Output of a DFT surrogate:

At the ML-r2SCAN level, monoclinic Ca$_{2}$FeMo$_{2}$S$_{12}$Ta [Cc] shows a bulk modulus of 29.7 GPa.
According to ML-HSE06, $\mathrm{As_{Si}}$ in orthorhombic S$_{4}$SiZn$_{2}$ [Pnma] (remark: further charges may be stable) has a transition level above valence band (+1/0) of 2.03 eV.
According to ML-HSE06, cubic AsScTe [P2$_{1}$3] has an estimated band gap of 0.99 eV.
According to ML-r2SCAN, Be$_{3}$Zn on an amorphous HfO$_{2}$ substrate, with 4.5 interfacial O atoms per nm² (remark: a learned potential made the glass; this method failed a lab check) has an effective work function of 3.57 eV.